Surrogate-model predictions

## Cu2O in Pn-3m, complex of Sr on the Cu sublattice and the In_Cu substitutional defect at nearest-neighbour separation
surrogate HSE06 results
binding energy for E_F pinned at the valence band's top: -0.34 eV

## 4H-SiC, Bi on C's site next to a vacancy of Si
ML-estimated HSE06 results
defect-pair binding energy for Bi_C(+1) + v_Si(-2) → Bi_C–v_Si(-1): 5.44 eV

## 2H-WS2 in P63/mmc, complex of Ga in place of one S atom and a Mn_i interstitial
ML-estimated HSE06 results
binding energy (attraction positive) for Ga_S(-1) + Mn_i(+1) → Ga_S–Mn_i(0): 1.97 eV

## InP, Ba at the In position adjacent to a vanadium interstitial defect
ML-estimated hybrid DFT (HSE06) results
binding energy of the complex for Fermi energy at mid-gap (positive = bound): 0.97 eV

## wurtzite AlN in P63mc, S on N's site next to interstitial Be
surrogate HSE06 results
binding energy (attraction positive) for S_N(+1) + Be_i(+2) → S_N–Be_i(+3): -1.17 eV

## monoclinic HfO2 in P21/c, P_O substitutional defect paired with Al on the Hf sublattice at nearest-neighbour distance
ML-predicted HSE06 results
energy lowering upon pairing, Al_Hf(-1) + P_O(+5) → Al_Hf–P_O(+4): 3.69 eV

## zinc-blende AlAs, Be at an Al site next to Sr on the Al site
ML-HSE06 results
equilibrium binding energy at the conduction band's bottom: -0.1 eV

## α-Al2O3, W on Al's site next to Y on Al's site
estimated HSE06 results
reaction energy gain for W_Al(0) + Y_Al(0) → W_Al–Y_Al(0): 0.21 eV

## cubic diamond (C), extra, interstitial O atom beside substitutional Mg on the C sublattice
surrogate HSE06 results
neutral binding energy: 4 eV

## silicon, nearest-neighbour configuration of one Li atom in an interstitial position and one Mg atom in place of a host Si atom
ML-HSE06 results
pair binding energy for a Fermi level at the valence band's top: 0.44 eV

## crystalline InGaZnO4, with Ga and Zn ordered in rows, Sn_Ga-Zn_i complex
ML-estimated HSE06 results
binding energy with pair and constituents neutral: 0.18 eV

## wurtzite GaN, single Ca atom replacing Ga in the first coordination shell of the Zr_Ga substitutional defect
ML-estimated HSE06 results
binding energy (Fermi level at the conduction band's bottom): 0.56 eV

## rutile GeO2, La_Ge substitutional defect and Sn at a site normally held by Ge side by side
estimated HSE06 results
fixed-charge binding energy (q = -1): -0.07 eV

## β-Ga2O3, complex of one Si atom in place of a host Ga atom and substitutional As on the O site at nearest-neighbour separation
estimated HSE06 results
binding energy (positive if they attract) (As_O(-1) + Si_Ga(+1) → As_O–Si_Ga(0)): 0.45 eV

## zinc-blende GaAs in F-43m, As on Ga's site next to In on Ga's site
ML-predicted HSE06 results
energy gain upon As_Ga(+2) + In_Ga(0) → As_Ga–In_Ga(+2): 0.01 eV

## zinc-blende ZnS in F-43m, interstitial F next to interstitial vanadium (V, which isn't a vacancy)
ML-predicted HSE06 results
binding energy Eb (Fermi energy at the valence band edge, energy cost of separating the pair): 0.42 eV

## zinc-blende CdTe, C on Cd's site next to Y on Cd's site
estimated HSE06 results
binding energy of the pair in charge state +1: 0.38 eV

## β-Si3N4, one H atom in an interstitial position in the first coordination shell of Mn at a site normally held by Si
estimated HSE06 results
energy lowering upon pairing, Mn_Si(+1) + H_i(+1) → Mn_Si–H_i(+2): -0.6 eV

## rutile SnO2, nearest-neighbour configuration of N on the O sublattice and a single Be atom replacing Sn
estimated HSE06 results
binding energy (positive if they attract) (Be_Sn(0) + N_O(+3) → Be_Sn–N_O(+3)): 4.43 eV

## bulk 2H-WSe2, vacant Se site beside substitutional Ag on the W sublattice
estimated HSE06 results
binding energy of the pair in charge state -1: 1.44 eV

## bulk 2H-MoS2, substitutional tungsten on the molybdenum sublattice beside substitutional gallium on the molybdenum sublattice
surrogate HSE06 results
pair binding energy at total charge -2: -0.1 eV

## rutile TiO2 in P42/mnm, nearest-neighbor pair of a S_O substitution and a Fe_Ti substitution
ML-HSE06 results
binding energy (positive if they attract) (Fe_Ti(0) + S_O(+8) → Fe_Ti–S_O(+8)): 0.49 eV

## germanium, C at an interstitial site directly beside the Sb-on-Ge substitution
estimated HSE06 results
binding energy, neutral complex from neutral partners: 0.56 eV

## alpha-tin monoxide, complex of interstitial vanadium and an Y-on-Sn substitution
ML-predicted HSE06 results
binding energy (positive if they attract) (Fermi level at mid-gap): -0.34 eV

## zinc-blende GaSb, complex of a Li atom occupying a Ga site and Si replacing a Sb atom
ML-estimated HSE06 results
binding energy (positive if they attract) (between neutral defects): -0.09 eV

## h-BN in P63/mmc, Na on B's site next to a vacancy of B
surrogate HSE06 results
pair binding energy at total charge +1: 4.85 eV

## rhombohedral LaAlO3, I_O-Na_Al complex
ML-estimated HSE06 results
binding energy (Fermi level at mid-gap): 0.98 eV

## bixbyite In2O3 in Ia-3, F interstitial beside substitutional Fe on the In sublattice
surrogate HSE06 results
binding energy (attraction positive) for Fe_In(+1) + F_i(0) → Fe_In–F_i(+1): 0.27 eV

## MgO in Fm-3m, Hf on Mg's site next to In on Mg's site
ML-predicted HSE06 results
binding energy of the neutral pair: 0.51 eV

## monoclinic ZrO2 in P21/c, La on Zr's site next to interstitial Ni
estimated HSE06 results
pair binding energy at total charge +2: 0.89 eV

## wurtzite ZnO, As_Zn-V_Zn pair
estimated HSE06 results
pair binding energy at total charge +1: 3.12 eV

## HfZrO4 in Pc, nearest-neighbor pair of Ta on the Zr site and Ga replacing an O atom, an ordered alloy
estimated HSE06 results
defect-pair binding energy for Ga_O(+3) + Ta_Zr(+1) → Ga_O–Ta_Zr(+4): -0.04 eV